Estimates, from a fitted model

ML-estimated characteristic Debye temperature [K]:
V10Ge7: 476
La2NdRu2: 163
HoGeTe3: 169
Sr3Bi4Pt3: 169
As2BeMn2: 323
Ba0.06Ca0.94Ni2P2: 427
C7H6BrFN2S: 225
Te1.8Se0.2Pb3Br2O6: 176
TaPtP2: 320
Zr2Fe0.1Ni0.9: 227
Ca2MnZn2As2O2: 275
YFe2Cu2Se2O4: 307
Sc3Fe: 326
FeCoSb: 333
Zr6ZnSb15 (Imm2): 273
SrTm2Al3Si4: 368
AlBe3: 897
RbLiSe: 225
ScPtBi: 234
LaCdCu (P-62m): 194
YRhGe: 342
Sr2Fe2CuAs2O2: 271
YCuP0.02As1.98 (P4/nmm): 269
La0.17Co3.84Rh0.16Sb11.64: 307
Ag2Mo3Se4: 209
Cu2.95K0.05YS4 (I-42m, No. 121): 273
NdSn2Si2: 272
MgBiPd2: 167
Nb0.103Ta0.927Se2: 203
HfFe2Cl9 (P6/mmm, No. 191): 175
Tm4Pt3Si4: 312
LaGeRh: 231